Machine-learning estimates, not calculations

Formula, Symmetry, Case, Theory, Remark, Result
monoclinic HfO2, P21/c, Re on Hf's site next to Sr on Hf's site, ML-predicted HSE06 hybrid DFT, shallow levels aren't counted, charge-state transition level (0/-) referenced to the VBM 3.04 eV
monoclinic zirconium dioxide, -, N interstitial defect neighboring a vanadium interstitial defect, estimated HSE06 hybrid DFT, shallow levels aren't counted, charge-state transition level (4+/2+) referenced to the VBM 1.67 eV
3C-SiC, F-43m, Be on Si's site next to N on C's site, surrogate HSE06 hybrid DFT, shallow levels aren't counted, charge-state transition level (0/-) referenced to the VBM 0.6 eV
alpha-Al2O3, R-3c, C on O's site next to Fe on Al's site, ML-estimated HSE06 hybrid DFT, shallow levels aren't counted, charge-state transition level (-/2-) referenced to the VBM 5.33 eV
alpha-quartz silica, No. 154, Si-site Ba neighboring the O self-interstitial, estimated HSE06 hybrid DFT, shallow levels aren't counted, charge-state transition level (-/2-) referenced to the VBM 4.33 eV